ML-r2SCAN meta-GGA predicts that HfScZnAl in I-4m2, tetragonal has a 12 component of the elastic stiffness tensor in Voigt notation of 84 GPa. ML-r2SCAN+rVV10 predicts that the NiSi (001)/CdTe (110) interface has a dipole-induced potential shift at the interface of 0.1 eV. ML-r2SCAN+U gives ScV18Bi3O39 in Pbcm (at 300 K) a volumetric heat capacity at constant volume of 2.8 MJ/(m³ K). ML-r2SCAN meta-GGA predicts that LaZnRhO in P4/nmm, tetragonal (remark: probably metallic, and in good metals electrons carry most of the heat) has a minimum lattice contribution to the thermal conductivity of 0.70 W/m·K. ML-r2SCAN meta-GGA predicts that NbCrGe in P-62m has a largest atomic magnetic moment of 2.7 μB. ML-r2SCAN+U predicts that CdV2(Ir2O7)2 in P-1, triclinic has a magnetization of 0.04 T. ML-r2SCAN meta-GGA gives Ca4Th2ZrTiSe12 in P-1 an estimated Eg (direct) of 1.1 eV. ML-r2SCAN with HSE06 band edges predicts that the point defect Fe_La in La2ScN3 in C2/c, monoclinic (remark: further charges may be stable) has an E_CBM - E(1+/0) of 1.6 eV.